Estimated by a model fitted to DFT

[ML-r2SCAN+rVV10] RbDyO₂(0001) [R-3m] on a Li₂S(111) [Fm-3m] substrate: work of separation = 0.22 J/m²
[ML-r2SCAN+rVV10] SrTl(110) [Pm-3m] on a Cu(110) [Fm-3m] substrate: work of separation = 2.07 J/m²